# A fitted model's guesses for materials that may not exist

compound; space group; case; functional; remark; ionization potential [eV]
Ag1 Gd2 I1 S3; Cm; (010)-oriented surface; ML-r²SCAN; -; 5.72
GdTaS4 (gadolinium tantalum sulfide); P2/c; (101)-oriented surface; ML-r²SCAN; -; 6.44
thulium oxide (Tm2O3); P-3m1; (01-11)-oriented surface; ML-r²SCAN; 4f levels left out; 5.91
Y2O2Se; I4/mmm; (102) surface; ML-r²SCAN; -; 4.09
B2 Mo1 O6; C2; (20-1)-oriented surface; ML-r²SCAN; -; 8.51
B6 C1 Mg1 O18 Sr6; R-3; (3-2-12)-oriented surface; ML-r²SCAN; -; 5.37
Na3 O6 Te2 Tl1; P-3; (01-12)-oriented surface; ML-r²SCAN; -; 5.13
Ca2 O8 P2 Zn1; C2/m; (001)-oriented surface; ML-r²SCAN; -; 7.15
Tl2Zn3Te4; Ibam; (001) surface; ML-r2SCAN+rVV10; -; 4.25
K2Mn3S4 (potassium manganese sulfide); R-3; (0001)-oriented surface; ML-r²SCAN; -; 2.71
SrCaCrF7 (strontium calcium chromium fluoride); P2/c; (001)-oriented surface; ML-r²SCAN; -; 5.72
Ag1 Al2 O8 Rb1 Zn4; Pc; (010)-oriented surface; ML-r²SCAN; -; 5.16
RbAcTe2 (rubidium actinium telluride); R-3m; (10-11)-oriented surface; ML-r2SCAN+rVV10; -; 4.46
BaSr2Te2W4O18; Pmn21; (110) surface; ML-r²SCAN; -; 6.17
hafnium germanate (HfGeO4); P2/c; (011)-oriented surface; ML-r²SCAN; -; 7.27
GaCoO3 (gallium cobalt oxide); R3c; (11-20)-oriented surface; ML-r²SCAN; -; 6.29